SrZrO₃/SrSnO₃ heterojunction, pseudomorphic on CaHfO₃(001) / an ML model of a dielectric-dependent hybrid + SOC (remark: this method failed a lab check) / valence band offset (SrZrO₃ relative to SrSnO₃): 0.22 eV
Sr0.5Ca0.5Hf0.75Sn0.25O3/CaZrO3 on Ba0.5Ca0.5SnO3(001) / an ML model of a dielectric-dependent hybrid + SOC (remark: this method failed a lab check) / valence band offset (Sr₀.₅Ca₀.₅Hf₀.₇₅Sn₀.₂₅O₃ relative to CaZrO₃): -0.12 eV
YInO3/Sr0.5Ca0.5HfO3 on KNbO3(001) / an ML model of a dielectric-dependent hybrid + SOC (remark: this method failed a lab check) / valence band offset (YInO₃ relative to Sr₀.₅Ca₀.₅HfO₃): 0.67 eV
BaGe₀.₅Hf₀.₅O₃/SrTi₀.₅Sn₀.₅O₃ heterojunction, pseudomorphic on BiAl₀.₇₅Sc₀.₂₅O₃(001) / an ML model of a dielectric-dependent hybrid + SOC (remark: this method failed a lab check) / valence band offset (BaHf₀.₅Ge₀.₅O₃ relative to SrSn₀.₅Ti₀.₅O₃): 0.02 eV
β-Al0.25Ga1.75O3/β-Al0.75In0.5Ga0.75O3 on β-Al0.5Ga1.5O3(010) / an ML model of a dielectric-dependent hybrid + SOC (remark: this method failed a lab check) / valence band offset (β-Al₀.₂₅Ga₁.₇₅O₃ relative to β-Al₀.₇₅In₀.₅Ga₀.₇₅O₃): -0.06 eV
β-Al₀.₂₅In₀.₂₅Ga₁.₅O₃/β-Ga₀.₇₅Al₁.₂₅O₃ heterojunction, pseudomorphic on β-Al₀.₇₅Ga₁.₂₅O₃(001) / an ML model of a dielectric-dependent hybrid + SOC (remark: this method failed a lab check) / valence band offset (β-Al₀.₂₅In₀.₂₅Ga₁.₅O₃ relative to β-Al₁.₂₅Ga₀.₇₅O₃): 0.27 eV
KNbO₃/K₀.₅Ag₀.₅Nb₀.₇₅Sb₀.₂₅O₃ heterojunction, pseudomorphic on K₀.₅Ag₀.₅TaO₃(001) / an ML model of a dielectric-dependent hybrid + SOC (remark: this method failed a lab check) / valence band offset (KNbO₃ relative to K₀.₅Ag₀.₅Nb₀.₇₅Sb₀.₂₅O₃): -0.04 eV
β-AlIn0.5Ga0.5O3/β-Al0.75In0.5Ga0.75O3 on β-AlIn0.25Ga0.75O3(−201) / an ML model of a dielectric-dependent hybrid + SOC (remark: this method failed a lab check) / valence band offset (β-AlIn₀.₅Ga₀.₅O₃ relative to β-Al₀.₇₅In₀.₅Ga₀.₇₅O₃): -0.07 eV
β-Al1.5In0.25Ga0.25O3/β-Al1.25In0.25Ga0.5O3 on β-Al0.5Ga1.5O3(001) / an ML model of a dielectric-dependent hybrid + SOC (remark: this method failed a lab check) / valence band offset (β-Al₁.₅In₀.₂₅Ga₀.₂₅O₃ relative to β-Al₁.₂₅In₀.₂₅Ga₀.₅O₃): -0.08 eV
AgSbO₃/SrSnO₃ heterojunction, pseudomorphic on LaScO₃(001) / an ML model of a dielectric-dependent hybrid + SOC (remark: this method failed a lab check) / valence band offset (AgSbO₃ relative to SrSnO₃): 1.26 eV
LaLuO₃/PbSnO₃ heterojunction, pseudomorphic on La₀.₅Bi₀.₅LuO₃(001) / an ML model of a dielectric-dependent hybrid + SOC (remark: this method failed a lab check) / valence band offset (LaLuO₃ relative to PbSnO₃): -0.16 eV
BiYO3/SrSnO3 on PbHfO3(001) / an ML model of a dielectric-dependent hybrid + SOC (remark: this method failed a lab check) / valence band offset (BiYO₃ relative to SrSnO₃): 1.60 eV
Pb₀.₅Ba₀.₅ZrO₃/Ba₀.₅Pb₀.₅Hf₀.₇₅Ge₀.₂₅O₃ heterojunction, pseudomorphic on Y₀.₅Bi₀.₅LuO₃(001) / an ML model of a dielectric-dependent hybrid + SOC (remark: this method failed a lab check) / valence band offset (Ba₀.₅Pb₀.₅ZrO₃ relative to Ba₀.₅Pb₀.₅Hf₀.₇₅Ge₀.₂₅O₃): 0.24 eV
Y₀.₅La₀.₅InO₃/Pb₀.₅Ba₀.₅ZrO₃ heterojunction, pseudomorphic on Sr₀.₅Pb₀.₅Hf₀.₂₅Sn₀.₇₅O₃(001) / an ML model of a dielectric-dependent hybrid + SOC (remark: this method failed a lab check) / valence band offset (La₀.₅Y₀.₅InO₃ relative to Ba₀.₅Pb₀.₅ZrO₃): -0.42 eV
β-Ga₀.₇₅Al₁.₂₅O₃/β-Al₀.₂₅In₀.₂₅Ga₁.₅O₃ heterojunction, pseudomorphic on β-Al₁.₅Ga₀.₅O₃(010) / an ML model of a dielectric-dependent hybrid + SOC (remark: this method failed a lab check) / valence band offset (β-Al₁.₂₅Ga₀.₇₅O₃ relative to β-Al₀.₂₅In₀.₂₅Ga₁.₅O₃): -0.15 eV
β-Ga₁.₇₅In₀.₂₅O₃/β-Ga₀.₅Al₁.₅O₃ heterojunction, pseudomorphic on β-Al₁.₂₅Ga₀.₇₅O₃(001) / an ML model of a dielectric-dependent hybrid + SOC (remark: this method failed a lab check) / valence band offset (β-In₀.₂₅Ga₁.₇₅O₃ relative to β-Al₁.₅Ga₀.₅O₃): 0.37 eV
Sr₀.₅Pb₀.₅Sn₀.₇₅Ti₀.₂₅O₃/KNbO₃ heterojunction, pseudomorphic on BaSn₀.₅Ti₀.₅O₃(001) / an ML model of a dielectric-dependent hybrid + SOC (remark: this method failed a lab check) / valence band offset (Sr₀.₅Pb₀.₅Sn₀.₇₅Ti₀.₂₅O₃ relative to KNbO₃): 0.42 eV
Pb₀.₅Ca₀.₅SnO₃/KSb₀.₂₅Ta₀.₇₅O₃ heterojunction, pseudomorphic on NdScO₃(001) / an ML model of a dielectric-dependent hybrid + SOC (remark: this method failed a lab check) / valence band offset (Ca₀.₅Pb₀.₅SnO₃ relative to KTa₀.₇₅Sb₀.₂₅O₃): 0.93 eV
CaGe₀.₅Sn₀.₅O₃/KNb₀.₅Ta₀.₅O₃ heterojunction, pseudomorphic on CaZr₀.₅Ge₀.₅O₃(001) / an ML model of a dielectric-dependent hybrid + SOC (remark: this method failed a lab check) / valence band offset (CaSn₀.₅Ge₀.₅O₃ relative to KTa₀.₅Nb₀.₅O₃): -0.50 eV
LaLu₀.₇₅In₀.₂₅O₃/SrHf₀.₇₅Zr₀.₂₅O₃ heterojunction, pseudomorphic on LaScO₃(001) / an ML model of a dielectric-dependent hybrid + SOC (remark: this method failed a lab check) / valence band offset (LaIn₀.₂₅Lu₀.₇₅O₃ relative to SrZr₀.₂₅Hf₀.₇₅O₃): 0.93 eV
KTaO₃/NaNb₀.₂₅Ta₀.₇₅O₃ heterojunction, pseudomorphic on KTa₀.₅Nb₀.₅O₃(001) / an ML model of a dielectric-dependent hybrid + SOC (remark: this method failed a lab check) / valence band offset (KTaO₃ relative to NaTa₀.₇₅Nb₀.₂₅O₃): -0.10 eV
BaTiO₃/Pb₀.₅Sr₀.₅TiO₃ heterojunction, pseudomorphic on La₀.₅Bi₀.₅ScO₃(001) / an ML model of a dielectric-dependent hybrid + SOC (remark: this method failed a lab check) / valence band offset (BaTiO₃ relative to Sr₀.₅Pb₀.₅TiO₃): -0.65 eV
KTaO₃/BiInO₃ heterojunction, pseudomorphic on PrScO₃(001) / an ML model of a dielectric-dependent hybrid + SOC (remark: this method failed a lab check) / valence band offset (KTaO₃ relative to BiInO₃): -0.75 eV
BiGa0.75Sc0.25O3/PbZr0.5Hf0.5O3 on Ba0.5Pb0.5GeO3(001) / an ML model of a dielectric-dependent hybrid + SOC (remark: this method failed a lab check) / valence band offset (BiGa₀.₇₅Sc₀.₂₅O₃ relative to PbZr₀.₅Hf₀.₅O₃): 0.07 eV
KTa0.5Sb0.5O3/SrTiO3 on AgTaO3(001) / an ML model of a dielectric-dependent hybrid + SOC (remark: this method failed a lab check) / valence band offset (KTa₀.₅Sb₀.₅O₃ relative to SrTiO₃): -0.88 eV
β-Al1.5Ga0.5O3/β-Al1.25In0.25Ga0.5O3 on β-AlIn0.25Ga0.75O3(−201) / an ML model of a dielectric-dependent hybrid + SOC (remark: this method failed a lab check) / valence band offset (β-Al₁.₅Ga₀.₅O₃ relative to β-Al₁.₂₅In₀.₂₅Ga₀.₅O₃): -0.28 eV
BiScO₃/SrHf₀.₅Zr₀.₅O₃ heterojunction, pseudomorphic on NaNbO₃(001) / an ML model of a dielectric-dependent hybrid + SOC (remark: this method failed a lab check) / valence band offset (BiScO₃ relative to SrZr₀.₅Hf₀.₅O₃): 1.36 eV
Sr₀.₅Pb₀.₅Zr₀.₂₅Ti₀.₇₅O₃/KNbO₃ heterojunction, pseudomorphic on BaTi₀.₅Ge₀.₅O₃(001) / an ML model of a dielectric-dependent hybrid + SOC (remark: this method failed a lab check) / valence band offset (Sr₀.₅Pb₀.₅Zr₀.₂₅Ti₀.₇₅O₃ relative to KNbO₃): 0.90 eV
β-In0.5Ga1.5O3/β-AlIn0.5Ga0.5O3 on β-Al0.5In0.25Ga1.25O3(010) / an ML model of a dielectric-dependent hybrid + SOC (remark: this method failed a lab check) / valence band offset (β-In₀.₅Ga₁.₅O₃ relative to β-AlIn₀.₅Ga₀.₅O₃): 0.10 eV
β-In₀.₅Al₀.₅GaO₃/β-Ga₁.₇₅In₀.₂₅O₃ heterojunction, pseudomorphic on β-In₀.₂₅Ga₁.₇₅O₃(−201) / an ML model of a dielectric-dependent hybrid + SOC (remark: this method failed a lab check) / valence band offset (β-Al₀.₅In₀.₅GaO₃ relative to β-In₀.₂₅Ga₁.₇₅O₃): 0.23 eV
β-Al₀.₂₅In₀.₂₅Ga₁.₅O₃/β-AlGa₀.₇₅In₀.₂₅O₃ heterojunction, pseudomorphic on β-Al₀.₅Ga₁.₅O₃(−201) / an ML model of a dielectric-dependent hybrid + SOC (remark: this method failed a lab check) / valence band offset (β-Al₀.₂₅In₀.₂₅Ga₁.₅O₃ relative to β-AlIn₀.₂₅Ga₀.₇₅O₃): 0.18 eV
SrSnO₃/YScO₃ heterojunction, pseudomorphic on NdScO₃(001) / an ML model of a dielectric-dependent hybrid + SOC (remark: this method failed a lab check) / valence band offset (SrSnO₃ relative to YScO₃): -0.83 eV